These calculated values have been blurred a little, so none is exact

compound & case & theory & +2/+1 level relative to the VBM [eV] \\
\hline
wurtzite GaN & Al on Ga's site next to C on Ga's site & approximate HSE06 & -0.12 \\